Values estimated by a neural network for real and hypothetical materials (not simulated directly):

Compound & Space group & System & Method & Remark & Result \\
\hline
Be$_{2}$CuGaHg$_{2}$Te$_{6}$ & P222$_{1}$ & H in an interstitial position (H$_\text{i}$) & an ML model of the study of a defect (r²SCAN+rVV10, against HSE06's band edges) & further charges may be stable & defect formation enthalpy at mid-gap E$_{F}$ under the growth conditions most favourable to the defect 1.7 eV \\
MgSe$_{4}$Zn$_{3}$ & P$\bar{4}$3m & Br substituting for Se (Br$_\text{Se}$) & an ML model of the study of a defect (r²SCAN, against HSE06's band edges, with one trapped carrier's self-interaction removed) & further charges may be stable & defect formation enthalpy at mid-gap E$_{F}$ under the growth conditions most favourable to the defect 0.1 eV \\
As$_{7}$Ga$_{8}$P & F$\bar{4}$3m & B substituting for Ga (B$_\text{Ga}$), under the most favorable growth conditions for the defect & ML-r²SCAN with HSE06 band edges & further charges may be stable & defect formation energy with E$_{F}$ halfway between the VBM and CBM 1.2 eV \\
SiO2 & C2/c & interstitial H & an ML model of the study of a defect (r²SCAN, against HSE06's band edges) & further charges may be stable & defect formation enthalpy at mid-gap E$_{F}$ under the growth conditions most favourable to the defect 2.0 eV \\
CaZrO3 & Pnma & Nb on Zr's site, in the growth that favours it most & ML-r²SCAN with HSE06 band edges & further charges may be stable & defect formation energy with E$_{F}$ halfway between the VBM and CBM -0.6 eV \\
Ca$_{2}$CdSe$_{3}$ & Cc & Cd-on-Se antisite defect (Cd$_\text{Se}$), under the most favorable growth conditions for the defect & ML-r²SCAN+rVV10 with HSE06 band edges & further charges may be stable & defect formation energy with E$_{F}$ halfway between the VBM and CBM 2.3 eV \\
BaSi(PO4)2 & C2/m & Ga on Si's site, in the growth that favours it most & ML-r²SCAN with HSE06 band edges & further charges may be stable & defect formation energy with E$_{F}$ halfway between the VBM and CBM -1.1 eV \\
RbNdMo2O8 & Pbcn & interstitial H, in the growth that favours it most & ML-r²SCAN with HSE06 band edges & further charges may be stable & defect formation energy with E$_{F}$ halfway between the VBM and CBM 0.2 eV \\